{"compound": "Nb4Pt9Rh3", "space_group": "Pm-3m", "method": "ML-r2SCAN", "CIE L*": 82.5}
{"compound": "SrCaZnGa", "space_group": "R3m, rhombohedral", "method": "ML-r²SCAN+rVV10", "CIE L*": 81.5}